{"formula": "monoclinic Li1 Nb1 O6 Y2", "sg": "P2₁/c", "xc": "ML-DFT (r2SCAN)", "m_h [m0]": 4}
{"formula": "Rb2GeAs2", "sg": "Ibam", "xc": "ML-r2SCAN+rVV10", "remark": "without LO-TO splitting", "ω_max(Γ) [cm⁻¹]": 274}
{"formula": "TaSi₂ in contact with InGaP₂(001)", "xc": "ML-DFT (r2SCAN)", "specific interfacial energy [J/m²]": 1.3}
{"formula": "cubic As3 Ta4", "sg": "I-43d", "case": "(110) facet", "xc": "ML-DFT (r2SCAN)", "electron work function [eV]": 3.9}
{"formula": "Ba2AuAs2", "sg": "C2/m", "case": "(10-1) surface", "xc": "ML-r2SCAN+rVV10", "electron work function [eV]": 3.0}
{"formula": "ZrTa on amorphous ZrO2", "xc": "ML-DFT (r2SCAN)", "remark": "a learned potential made the glass; this method failed a lab check", "effective work function [eV]": 3.8}
{"formula": "monoclinic Ba3 F2 O2", "sg": "C2/c", "xc": "ML-r2SCAN+rVV10", "bulk modulus B [GPa]": 55}
{"formula": "orthorhombic Cs2 Hf1 S3", "sg": "Cmmm", "case": "diffusion of interstitial Cs, ion charge: 2, path: the easiest", "xc": "ML-HSE06 on a learned potential's paths", "activation barrier for hopping [eV]": 0.1}
{"formula": "TiSi₂(111) (Fddd)/B3 AlSb(111)B, lattice match 3", "xc": "ML-r2SCAN+rVV10 with HSE06 band edges", "remark": "this method failed a lab check", "electron injection barrier [eV]": 1.1}
{"formula": "tetragonal Mg2 Ni1 O8 V2", "sg": "I4₁cd", "xc": "ML-DFT (r2SCAN)", "high-frequency relative permittivity": 4.1}
{"formula": "monoclinic Se4 Ti1 V1", "sg": "P2/m", "xc": "ML-DFT (r2SCAN)", "formation energy from the elements [eV atom⁻¹]": -1.0}
{"formula": "orthorhombic Al2 Ba1 S5 Zn1", "sg": "Pna2₁", "xc": "ML-rev-vdW-DF2", "formation energy from the elements [eV atom⁻¹]": -1.4}
{"formula": "amorphous (Al₂O₃)₀.₄₈₁(La₂O₃)₀.₃₆₈(TeO₂)₀.₁₁₃(Y₂O₃)₀.₀₃₈", "xc": "an ML model of a learned potential", "specific mass [g/cm3]": 4.7}
{"formula": "orthorhombic Ge1 I2", "sg": "Fddd", "case": "Te atom occupying an I lattice site (Te_I)", "xc": "an ML model of the study of a defect (r2SCAN+rVV10, against HSE06's band edges, with one trapped carrier's self-interaction removed)", "remark": "further charges may be stable", "defect formation energy (DFE) with E_F at the center of the band gap, under defect-favoring growth conditions [eV]": 0.1}
{"formula": "cubic Co1 In3 Sb4", "sg": "P-43m", "case": "(100) facet", "xc": "ML-RPBE", "RPBE adsorption energy of OH [eV]": 0.2}
{"formula": "HfLaC2", "sg": "R-3m", "xc": "ML-DFT (r2SCAN)", "room-temperature resistivity [μΩ·cm]": 31}
{"formula": "orthorhombic Sb1 Sr1", "sg": "Pnma", "xc": "ML-DFT (r2SCAN)", "free-carrier plasma frequency [eV]": 1.2}
{"formula": "monoclinic ordered Sr₀.₅Ca₀.₅VIrO₆", "sg": "P2₁/m", "xc": "ML-r2SCAN+U", "high-frequency relative permittivity": 7.6}
{"formula": "orthorhombic Al2 Ni5 P1", "sg": "Pbam", "xc": "ML-DFT (r2SCAN)", "bulk modulus B [GPa]": 194}
{"formula": "TaNiIrAl", "sg": "F-43m", "xc": "ML-DFT (r2SCAN)", "bulk modulus B [GPa]": 237}
{"formula": "orthorhombic Co1 Gd1 O6 Se1", "sg": "Cmcm", "xc": "ML-hybrid DFT (HSE06)", "predicted bandgap [eV]": 3.8}
{"formula": "orthorhombic Cs1 Sc2 Te2 Th1", "sg": "Amm2", "xc": "ML-DFT-PBEsol", "bulk modulus B [GPa]": 39}
{"formula": "tetragonal O12 S4", "sg": "P-42₁c", "xc": "ML-DFT (r2SCAN)", "average linear thermal expansion coefficient at 300 K [ppm/K]": 30}
{"formula": "C8H10FNO4", "sg": "C2", "xc": "ML-r2SCAN+rVV10", "electron band mass [m0]": 7}